Estimates from a network trained on simulations (not first-principles results).

Calculations on the InGaN (37.5% In)/InGaN (18.75% In) heterojunction, coherently strained to (101̄0)-oriented ZnO with ML-HSE06 with spin–orbit coupling (remark: this method failed a lab check) yield an Ev(first layer) - Ev(second layer) of 0.1 eV.